MgW$_{6}$O$_{12}$ (space group R3, No. 146), interstitial O by ML-HSE06 (remark: further charges may be stable) => transition level above valence band (0/-1) 1.5 eV
CaAgTmSe3 (space group P21/m), Ag vacancy by ML-r2SCAN+rVV10 with HSE06 band edges (remark: further charges may be stable; 4f levels left out) => transition level above valence band (0/-1) 0.0 eV
β-Mg$_{3}$Sb$_{2}$, interstitial Sb by ML-DD-RSH-CAM (remark: further charges may be stable) => transition level above valence band (0/-1) 1.1 eV
AlIn$_{3}$Ga$_{2}$As$_{6}$ (space group Imma, No. 74), As vacancy defect by ML-HSE06 (remark: further charges may be stable) => transition level above valence band (0/-1) 0.6 eV
Cd3SeS2 (space group Fdd2), N on Se's site by ML-HSE06 (remark: further charges may be stable) => transition level above valence band (0/-1) 0.4 eV
Ca$_{2}$LaNbO$_{6}$ (space group R3, No. 146), Ca-on-La antisite by ML-r2SCAN with HSE06 band edges (remark: further charges may be stable) => transition level above valence band (0/-1) 1.0 eV
ordered ZnGe$_{0.5}$Si$_{0.5}$P$_{2}$ (space group I$\bar{4}$, No. 82), Al substitutional on Ge by ML-r2SCAN with HSE06 band edges (remark: further charges may be stable) => transition level above valence band (0/-1) 0.0 eV
Cs$_{2}$Te$_{2}$ (space group P6$_{3}$/mmc, No. 194), Cs-on-Te antisite by ML-r2SCAN+rVV10 with HSE06 band edges (remark: further charges may be stable) => transition level above valence band (0/-1) 1.2 eV
CuAl$_{3}$P$_{2}$Se$_{2}$ (space group P$\bar{4}$m2, No. 115), N substitutional on Se by ML-HSE06 (remark: further charges may be stable) => transition level above valence band (0/-1) 0.5 eV
BiI$_{3}$ (space group P$\bar{3}$1m, No. 162), H interstitial defect by ML-r2SCAN+rVV10 with HSE06 band edges (remark: further charges may be stable) => transition level above valence band (0/-1) 1.8 eV
ordered CdTe$_{0.5}$Se$_{0.5}$ (space group I$\bar{4}$2d, No. 122), Te-on-Cd antisite by ML-r2SCAN+rVV10 with HSE06 band edges (remark: further charges may be stable) => transition level above valence band (0/-1) 1.4 eV
CaIn$_{2}$P$_{2}$ (space group P6$_{3}$/mmc, No. 194), Ge substitutional on P by ML-HSE06 (remark: further charges may be stable) => transition level above valence band (0/-1) 0.0 eV
Ba$_{3}$ZnHg$_{2}$Se$_{6}$ (space group P2$_{1}$, No. 4), Se-on-Zn antisite by ML-r2SCAN with HSE06 band edges (remark: further charges may be stable) => transition level above valence band (0/-1) 1.4 eV
Mg$_{2}$PN$_{3}$ (space group Cmc2$_{1}$, No. 36), Sc substitutional on Mg by ML-HSE06 (remark: further charges may be stable) => transition level above valence band (0/-1) 4.4 eV
Ta$_{2}$SbO$_{7}$ (space group Pna2$_{1}$, No. 33), Ta vacancy defect by ML-r2SCAN+rVV10 with HSE06 band edges (remark: further charges may be stable) => transition level above valence band (0/-1) 1.1 eV
Ba$_{2}$CuInS$_{4}$ (space group P$\bar{4}$m2, No. 115), S-on-In antisite by ML-r2SCAN with HSE06 band edges (remark: further charges may be stable) => transition level above valence band (0/-1) 0.7 eV
Sr$_{3}$Ga$_{2}$As$_{4}$ (space group Pnnm, No. 58), Mg substitutional on Ga by ML-HSE06 (remark: further charges may be stable) => transition level above valence band (0/-1) 0.0 eV
Rb$_{3}$CdPb$_{2}$Br$_{9}$ (space group P6$_{3}$/mmc, No. 194), Li substitutional on Cd by ML-r2SCAN+rVV10 with HSE06 band edges (remark: further charges may be stable) => transition level above valence band (0/-1) 0.6 eV
BaYAgSe$_{3}$ (space group Cmcm, No. 63), Na substitutional on Ba by ML-r2SCAN+rVV10 with HSE06 band edges (remark: further charges may be stable) => transition level above valence band (0/-1) 0.0 eV
MgSiO$_{3}$ orthopyroxene, Al substitutional on Mg by ML-DD-RSH-CAM (remark: further charges may be stable) => transition level above valence band (0/-1) 8.6 eV
SrYAsSe (space group P2$_{1}$/m, No. 11), C substitutional on As by ML-DD-RSH-CAM (remark: further charges may be stable) => transition level above valence band (0/-1) 0.5 eV
ScMoN$_{3}$ (space group P2$_{1}$/m, No. 11), interstitial N by ML-r2SCAN with HSE06 band edges (remark: further charges may be stable) => transition level above valence band (0/-1) 1.8 eV
Si$_{2}$AsO$_{10}$ (space group P2$_{1}$2$_{1}$2, No. 18), N substitutional on O by ML-r2SCAN+rVV10 with HSE06 band edges (remark: further charges may be stable) => transition level above valence band (0/-1) 3.0 eV
YTaBeCd$_{3}$O$_{8}$ (space group P$\bar{1}$, No. 2), interstitial Y by ML-r2SCAN with HSE06 band edges (remark: further charges may be stable) => transition level above valence band (0/-1) 3.7 eV
LaInGeTe$_{4}$ (space group P2$_{1}$, No. 4), N substitutional on Ge by ML-r2SCAN+rVV10 with HSE06 band edges (remark: further charges may be stable) => transition level above valence band (0/-1) 0.2 eV
MgCdSe2 (space group P3m1), Cu on Cd's site by ML-r2SCAN+rVV10 with HSE06 band edges (remark: further charges may be stable) => transition level above valence band (0/-1) 1.1 eV
AlB$_{4}$P$_{4}$N (space group R3m, No. 160), P vacancy defect by ML-r2SCAN with HSE06 band edges (remark: further charges may be stable) => transition level above valence band (0/-1) 1.4 eV
CoF$_{3}$ (space group Cmcm, No. 63), vanadium substitutional on Co by ML-HSE06 (remark: further charges may be stable) => transition level above valence band (0/-1) 4.1 eV
CaB$_{2}$S$_{4}$ (space group I4/m, No. 87), B-on-Ca antisite by ML-r2SCAN with HSE06 band edges (remark: further charges may be stable) => transition level above valence band (0/-1) 1.8 eV
2H-AgAlO$_{2}$, F substitutional on O by ML-r2SCAN with HSE06 band edges (remark: further charges may be stable) => transition level above valence band (0/-1) 3.1 eV
SrCuTeF (space group P4/nmm), Li on Sr's site by ML-HSE06 (remark: further charges may be stable) => transition level above valence band (0/-1) 0.0 eV
WO$_{2}$ (space group P6$_{3}$/mmc, No. 194), Pd substitutional on W by ML-r2SCAN+rVV10 with HSE06 band edges (remark: further charges may be stable) => transition level above valence band (0/-1) 0.9 eV